Machine-learning estimates for materials that may not exist.

With ML-r2SCAN+rVV10 with HSE06 band edges, we obtain for P-6m2 WC(10-10) on I-42d ZnGeP2(110) (remark: this method failed a lab check) an n-SBH of 0.70 eV.

Calculations on rhombohedral Y₉C (R3̄m) with ML-r²SCAN yield a resistivity ρ at 300 K of 150 uOhm cm.

With ML-r²SCAN, we obtain for monoclinic Sr₃UO₂(TeO₃)₄ (C2/c) a valence-band hole effective mass of 8.4 m_0.

Calculations on (Nb₂O₅)₀.₄₇(Bi₂O₃)₀.₃₆(La₂O₃)₀.₁₇ glass with ML-r²SCAN (remark: a learned potential made the glass) yield a static dielectric constant of 26.4.

Calculations on interstitial H in MgBeSi2P4 (I-42m) with an ML model of the study of a defect (r2SCAN, against HSE06's band edges) (remark: further charges may be stable) yield a defect formation energy for a midgap Fermi level, minimized over the allowed atomic chemical potentials of 1.19 eV.

Calculations on Zr₀.₇₅Si₀.₂₅O₁.₅₈₁N₀.₂₇₉ glass with ML-r2SCAN+rVV10 (remark: a learned potential made the glass) yield a mass density of 4.81 g cm⁻³.

Calculations on a film of Co(0001) on CdF₂(110) with ML-r2SCAN+rVV10 with HSE06 band edges yield an n-SBH of 0.65 eV.

With an ML model of a dielectric-dependent hybrid with spin–orbit coupling, we obtain for the interface of PbHfO₃ with Ba₀.₅Ca₀.₅SnO₃ grown on LaYO₃(001) (remark: this method failed a lab check) a valence band lineup (PbHfO₃ measured from Ba₀.₅Ca₀.₅SnO₃) of 1.21 eV.

With an ML model of a learned potential, we obtain for Te₀.₅₃Mg₀.₄₇O₀.₉₄₉N₀.₃₈₈ glass a mass density of 4.30 g cm⁻³.

Calculations on a (010)-oriented monoclinic ZnGeF₄ surface (C2/c) with ML-r²SCAN yield an ionization potential of 6.69 eV.

Calculations on amorphous Fe76B10W14 with ML-r²SCAN (remark: a learned potential made the glass) yield a mass density of 9.73 g cm⁻³.

Calculations on a film of hexagonal Ru(0001) on cubic BP(111)B with ML-r2SCAN+rVV10 with HSE06 band edges (remark: this method failed a lab check) yield an n-SBH of 1.11 eV.

Calculations on orthorhombic LiMnP (Pnma) with ML-r2SCAN+rVV10 yield an isotropic average of the lattice thermal conductivity tensor at 300 K without isotopic disorder (phonon Boltzmann equation, r2SCAN meta-GGA) of 7.9 W/mK.

Calculations on Rh3PdIn4 (Im-3m) with ML-r2SCAN+rVV10 yield an incompressibility of 171 GPa.

Calculations on a film of Re(0001) on KTaO₃(110) with ML-r2SCAN+rVV10 with HSE06 band edges yield an n-SBH of -0.20 eV.

Calculations on (Al₂O₃)₀.₂₅₈(HfO₂)₀.₄₁₅(SiO₂)₀.₃₂₇ glass with ML-r2SCAN+rVV10 (remark: a learned potential made the glass) yield a mass density of 5.21 g cm⁻³.